Estimated by a model fitted to DFT

When the TaAs(103)/TaSi2(10-10) interface is calculated with ML-estimated r²SCAN+rVV10, the work of separation (WoS) is 2.48 J m-2.
We ran ML-estimated r²SCAN+rVV10 on the CaIn2P2(0001)/K2S(111) interface and found that its work of separation (WoS) is 0.34 J m-2.